melt-quenched amorphous Al<sub>31.2</sub>Zr<sub>7.3</sub>O<sub>61.5</sub> by ML-DFT-r2SCAN (remark: a learned potential made the glass) => static dielectric constant 11.3
melt-quenched amorphous Zn<sub>28.9</sub>Ge<sub>6.6</sub>In<sub>5.3</sub>Si<sub>3.1</sub>O<sub>56.1</sub> by ML-DFT-r2SCAN (remark: a learned potential made the glass) => static dielectric constant 11.8
melt-quenched amorphous Nb<sub>32.7</sub>O<sub>38.4</sub>N<sub>28.9</sub> by ML-DFT-r2SCAN (remark: a learned potential made the glass) => static dielectric constant 32.0
amorphous Sn63Mg19In18 oxide by ML-DFT-r2SCAN (remark: a learned potential made the glass) => static dielectric constant 14.4
melt-quenched amorphous Bi<sub>26.3</sub>Y<sub>5.4</sub>Hf<sub>4.6</sub>Zr<sub>2.3</sub>O<sub>61.4</sub> by ML-DFT-r2SCAN (remark: a learned potential made the glass) => static dielectric constant 23.9
melt-quenched amorphous GeTeSe (atomic ratio Ge:Te:Se = 29:17:54) by ML-DFT-r2SCAN (remark: a learned potential made the glass) => static dielectric constant 10.5
melt-quenched amorphous Al<sub>15.1</sub>Sn<sub>10.7</sub>Ta<sub>8.6</sub>O<sub>65.6</sub> by ML-DFT-r2SCAN (remark: a learned potential made the glass) => static dielectric constant 12.8
melt-quenched amorphous Si<sub>23.9</sub>La<sub>9.6</sub>Sr<sub>2.1</sub>O<sub>64.3</sub> by ML-DFT-r2SCAN (remark: a learned potential made the glass) => static dielectric constant 9.4
melt-quenched amorphous P<sub>22.6</sub>Si<sub>5.2</sub>Zn<sub>2.7</sub>O<sub>69.5</sub> by ML-DFT-r2SCAN (remark: a learned potential made the glass) => static dielectric constant 4.99
amorphous Ca73Zr20N7 oxide by ML-DFT-r2SCAN (remark: a learned potential made the glass) => static dielectric constant 15.7
amorphous Zr70Sr15Al15 oxide by ML-DFT-r2SCAN (remark: a learned potential made the glass) => static dielectric constant 19.3
melt-quenched amorphous In<sub>17.8</sub>Zn<sub>12</sub>Ga<sub>6.2</sub>Ge<sub>5.4</sub>O<sub>58.7</sub> by ML-DFT-r2SCAN (remark: a learned potential made the glass) => static dielectric constant 13.7
melt-quenched amorphous SnSbTeS (atomic ratio Sn:Sb:Te:S = 18:6:30:46) by ML-DFT-r2SCAN (remark: a learned potential made the glass) => static dielectric constant 20.9
melt-quenched amorphous Hf<sub>24</sub>Zr<sub>5</sub>Ti<sub>4.3</sub>O<sub>66.7</sub> by ML-DFT-r2SCAN (remark: a learned potential made the glass) => static dielectric constant 20.9
melt-quenched amorphous Zn<sub>17.9</sub>Sn<sub>12.4</sub>Zr<sub>6.4</sub>In<sub>3.2</sub>O<sub>60.2</sub> by ML-DFT-r2SCAN (remark: a learned potential made the glass) => static dielectric constant 16.1
amorphous Al37Hf36Y27 oxide by ML-DFT-r2SCAN (remark: a learned potential made the glass) => static dielectric constant 15.5
amorphous Si82N8H10 at 2.191 g/cm³ by ML-DFT-r2SCAN (remark: a learned potential made the glass) => static dielectric constant 14.8
melt-quenched amorphous Ta<sub>19.5</sub>Nb<sub>6.4</sub>Ba<sub>4.6</sub>O<sub>69.5</sub> by ML-DFT-r2SCAN (remark: a learned potential made the glass) => static dielectric constant 18.8
melt-quenched amorphous GeSbSe (atomic ratio Ge:Sb:Se = 18:16:66) by ML-DFT-r2SCAN (remark: a learned potential made the glass) => static dielectric constant 12.7
melt-quenched amorphous Si<sub>16.9</sub>La<sub>12.3</sub>Nb<sub>3.5</sub>Al<sub>2.5</sub>O<sub>64.8</sub> by ML-DFT-r2SCAN (remark: a learned potential made the glass) => static dielectric constant 12.3
amorphous Zn35Hf34W18Mg13 oxide by ML-DFT-r2SCAN (remark: a learned potential made the glass) => static dielectric constant 15.5
melt-quenched amorphous Si<sub>29.7</sub>Sn<sub>3.7</sub>O<sub>66.7</sub> by ML-DFT-r2SCAN (remark: a learned potential made the glass) => static dielectric constant 4.43
amorphous Si18As30Se35Zr17 by ML-DFT-r2SCAN (remark: a learned potential made the glass) => static dielectric constant 13.1
amorphous Al62Bi38 oxide by ML-DFT-r2SCAN (remark: a learned potential made the glass) => static dielectric constant 14.9